Estimated by a model fitted to DFT

We ran ML-predicted r2SCAN+rVV10 on P63/mmc Nb4AlC3(0001) on P4/nmm NaMgAs(001) (remark: this method failed a lab check: work of separation) and found that its work of separation is 0.76 J/m².
We ran ML-predicted r2SCAN+rVV10 on the FeB(210)/Ir$_2$Si(100) interface and found that its work of separation is 4.24 J/m².
We ran ML-predicted r2SCAN+rVV10 on the LaGa$_2$(0001)/AlTi$_4$N$_3$(0001) interface and found that its work of separation is 3.57 J/m².
We ran ML-predicted r2SCAN+rVV10 on the Ag$_5$SbS$_4$(110)/Bi$_2$Se$_3$(0001) interface and found that its work of separation is 0.26 J/m².
We ran ML-predicted r2SCAN+rVV10 on diamond-structured C(111) with a Ce(111) overlayer (remark: this method failed its lab check) and found that its work of separation is 2.15 J/m².
When the ZnSiAs$_2$(100)/KF(100) interface is calculated with ML-predicted r2SCAN+rVV10, the work of separation is 0.17 J/m².
We ran ML-predicted r2SCAN+rVV10 on the Nb$_3$Al$_2$C(100)/Y$_2$Ti$_2$O$_7$(100) interface (remark: this method failed a lab check: work of separation) and found that its work of separation is 2.21 J/m².
We ran ML-predicted r2SCAN+rVV10 on P63/mcm Zr5Ge3(10-10) on Fm-3m Na2O(110) (remark: this method failed a lab check: work of separation) and found that its work of separation is 2.27 J/m².
When the Cu$_2$GeTe$_3$(121)/ZrIr$_3$(111) interface is calculated with ML-predicted r2SCAN+rVV10, the work of separation is 2.58 J/m².
When the MgB$_2$(10$\bar{1}$0)/InPO$_4$(001) interface is calculated with ML-predicted r2SCAN+rVV10 (remark: this method failed a lab check: work of separation), the work of separation is 2.11 J/m².
We ran ML-predicted r2SCAN+rVV10 on the Sb$_2$Se$_3$(100)/InS(010) interface and found that its work of separation is 0.39 J/m².
We ran ML-predicted r2SCAN+rVV10 on the InAs(111)A/AlSb(111)B interface and found that its work of separation is 2.13 J/m².
When the Fe$_3$O$_4$(110)/MgB$_7$(010) interface is calculated with ML-predicted r2SCAN+rVV10 (remark: this method failed a lab check: work of separation), the work of separation is 2.45 J/m².
When the ZrC(100)/LaCu$_2$(10$\bar{1}$1) interface is calculated with ML-predicted r2SCAN+rVV10, the work of separation is 1.95 J/m².
When the YB$_2$(10$\bar{1}$1)/FeNi$_3$(111) interface is calculated with ML-predicted r2SCAN+rVV10, the work of separation is 3.35 J/m².
We ran ML-predicted r2SCAN+rVV10 on Pnma BaCu2Se2(001) on Pnma SrCaGe(101) and found that its work of separation is 1.83 J/m².
When the InTe(100)/NbIr(101) interface is calculated with ML-predicted r2SCAN+rVV10, the work of separation is 1.88 J/m².
When Cmcm ZrSi(001) on Ibam SiS2(110) is calculated with ML-predicted r2SCAN+rVV10 (remark: this method failed a lab check: work of separation), the work of separation is 0.66 J/m².
When the Bi$_2$Te$_3$(0001)/Rb$_2$Se$_3$(110) interface is calculated with ML-predicted r2SCAN+rVV10, the work of separation is 0.23 J/m².
We ran ML-predicted r2SCAN+rVV10 on the ScNi$_2$(100)/SnSe(010) (Cmcm) interface (remark: this method failed a lab check: work of separation) and found that its work of separation is 1.91 J/m².
We ran ML-predicted r2SCAN+rVV10 on the ThTe(110)/ZrSi$_2$(010) interface and found that its work of separation is 2.65 J/m².
When the Ni$_3$Se$_2$(10$\bar{1}$1)/Ni$_2$In$_3$(01$\bar{1}$1) interface is calculated with ML-predicted r2SCAN+rVV10, the work of separation is 1.26 J/m².
We ran ML-predicted r2SCAN+rVV10 on the GaO$_2$H(100)/Cu$_2$HgSiTe$_4$(110) interface and found that its work of separation is 0.36 J/m².
When P63/mmc Ta3AlC2(0001) on I41/a CaZnF4(001) is calculated with ML-predicted r2SCAN+rVV10 (remark: this method failed a lab check: work of separation), the work of separation is 1.48 J/m².
When the LiPd(10$\bar{1}$0)/ZrSi$_2$(010) interface is calculated with ML-predicted r2SCAN+rVV10, the work of separation is 3.73 J/m².
We ran ML-predicted r2SCAN+rVV10 on Fdd2 PtF4(010) on I41/amd ScPO4(110) and found that its work of separation is 0.92 J/m².
When the TaAs(103)/PdCoO$_2$(01$\bar{1}$2) interface is calculated with ML-predicted r2SCAN+rVV10, the work of separation is 1.46 J/m².
We ran ML-predicted r2SCAN+rVV10 on the SiO$_2$(100) (I$\bar{4}$2d)/Bi$_{12}$GeO$_{20}$(110) interface and found that its work of separation is 1.7 J/m².
We ran ML-predicted r2SCAN+rVV10 on the Cu$_3$Sn(021)/PrMg(100) interface and found that its work of separation is 2.36 J/m².
We ran ML-predicted r2SCAN+rVV10 on Pbca ZnAs(010) on R-3m KLaO2(10-14) and found that its work of separation is 0.83 J/m².
We ran ML-predicted r2SCAN+rVV10 on the Cs$_2$SnCl$_6$(111)/CdP$_2$(100) interface and found that its work of separation is 0.26 J/m².
We ran ML-predicted r2SCAN+rVV10 on the ZnSnF$_6$(01$\bar{1}$2)/ZnGeN$_2$(010) interface and found that its work of separation is 1.44 J/m².